Surrogate-model predictions

At the estimated HSE06 level, a F_O substitution next to interstitial Cu in monoclinic ZrO2 (P21/c) shows a binding energy (positive if they attract) (Fermi level at the conduction band's bottom) of 0.5 eV. According to ML-HSE06, a nearest-neighbor pair of S on the C site and a Ru_Si substitution in 3C-SiC (F-43m) has a complex binding energy with E_F at mid-gap of 0.17 eV. At the estimated HSE06 level, a single Ta atom replacing Ga and one As atom in place of a host O atom on neighbouring sites in β-Ga2O3 shows a binding energy (attraction positive) for As_O(+5) + Ta_Ga(+2) → As_O–Ta_Ga(+7) of -2.46 eV. According to surrogate HSE06, a vacancy left by a missing O atom in the first coordination shell of Sc at a site normally held by Si in alpha-quartz SiO2 (P3221) has an association energy for Sc_Si(-1) + v_O(+2) → Sc_Si–v_O(+1) of 3.88 eV. According to surrogate HSE06, the Si-on-Zn substitution next to Cl at a site normally held by O in zincite (ZnO) has a stabilization energy of the pair in Cl_O(+1) + Si_Zn(+2) → Cl_O–Si_Zn(+3) of -1.72 eV. At the ML-estimated HSE06 level, Cl on O's site next to Fe on Al's site in alpha-Al2O3 (R-3c) shows a binding energy of the complex formed via Cl_O(+1) + Fe_Al(-1) → Cl_O–Fe_Al(0) of 1.04 eV. At the estimated HSE06 level, Ga on Cu's site next to Mg on Cu's site in cuprite Cu2O shows an association energy for Ga_Cu(0) + Mg_Cu(+1) → Ga_Cu–Mg_Cu(+1) of 0.31 eV. At the ML-HSE06 level, F substituting for S and the Nb_Zn substitutional defect on neighbouring sites in sphalerite (ZnS) shows a complex binding energy with E_F at the valence band's top of -0.22 eV. At the ML-predicted HSE06 level, Ni occupying one Ga site immediately neighbouring Ca at a site normally held by Ga in wurtzite GaN (P63mc) shows a binding energy evaluated at mid-gap of -0.37 eV. According to ML-estimated HSE06, the nearest-neighbour configuration of the Zr-on-Ga substitution and the S-on-As substitution in zinc-blende GaAs (F-43m) (remark: shallow levels aren't counted) has a transition level above valence band (+2/0) of 1.03 eV. At the ML-predicted HSE06 level, W substituting for Zr beside substitutional Ba on the Zr sublattice in ZrSiO4 (I41/amd) shows a reaction energy gain for Ba_Zr(0) + W_Zr(+2) → Ba_Zr–W_Zr(+2) of 0.23 eV. At the estimated HSE06 level, the nearest-neighbour configuration of Zr on the Zn sublattice and the Cl interstitial in sphalerite ZnSe shows a binding energy for Zr_Zn(+1) + Cl_i(-1) → Zr_Zn–Cl_i(0) of 0.76 eV. According to estimated HSE06, aluminum at a silicon site paired with a scandium atom occupying a silicon site in silicon has a binding energy (positive if they attract) (Al_Si(-1) + Sc_Si(+1) → Al_Si–Sc_Si(0)) of 1.18 eV. According to ML-HSE06, a vanadium interstitial complexed with a F-for-O substitution in hexagonal lanthana (P-3m1) has a pair binding energy for $\mathrm{F_{O}}^{+}$ + $\mathrm{vanadium_{i}}^{+}$ ⇌ ($\mathrm{F_{O}}$–$\mathrm{vanadium_{i}}$)$^{2+}$ (isolated defects minus complex) of -0.05 eV. According to ML-estimated HSE06, the nearest-neighbour pair of one Ga atom in place of a host Zr atom and one Mn atom in place of a host Zr atom in Hf0.5Zr0.5O2 in hafnia's polar orthorhombic form, with Hf and Zr in alternate (001) planes (remark: shallow levels aren't counted) has a thermodynamic charge transition level (+3/+2) from the valence band of 0.34 eV. At the surrogate HSE06 level, the N_O-Sr_Ge complex in quartz-type GeO2 shows a charge-neutral pair binding energy of 2.17 eV. According to surrogate HSE06, an empty Zn lattice site with Nb substituting for In as its nearest neighbour in InGaZnO4 (P2/m) (an ordered alloy) has a neutral complex dissociation energy of 5.22 eV. According to ML-HSE06 hybrid DFT, interstitial vanadium neighboring hafnium-site rhenium in monoclinic hafnium(IV) oxide has a pairing energy (energy released on pairing) for (Re_Hf-vanadiumᵢ)¹⁻ formed from Re_Hf¹⁻ + vanadiumᵢ⁰ of 1.34 eV. According to ML-estimated HSE06, the C-on-La substitution and a single O vacancy side by side in rhombohedral LaAlO3 has a binding energy (positive if they attract) (C_La(-1) + v_O(0) → C_La–v_O(-1)) of 1.31 eV. At the estimated HSE06 level, a single Cl atom replacing Ge adjacent to a single Bi atom replacing Ge in germanium (remark: shallow levels aren't counted) shows a depth of the +1/0 level below the CBM of 0.3 eV. At the surrogate HSE06 level, Al-site Sr with an adjacent Al vacancy [-4] in wurtzite AlN shows a kinetic barrier to long-range diffusion of 2.88 eV. At the surrogate r2SCAN level, the -1 state of Sb in interstitial configuration in CaF2 (Fm-3m) (fluorite-type) shows a diffusion barrier of 0.7 eV. According to ML-r2SCAN, vacancy-mediated As diffusion in ZnTe (F-43m) (zinc-blende, on Zn's site, paired with a vacancy of Zn, charge -2) has an energy barrier for diffusion (excluding formation) of 1.66 eV. According to ML-predicted HSE06, Ta on In's site next to interstitial K in In0.5Ga0.5As, with In and Ga in alternate (001) planes (the real alloy is mostly random) has a reaction energy gain for Ta_In(+2) + K_i(+1) → Ta_In–K_i(+3) of -0.53 eV.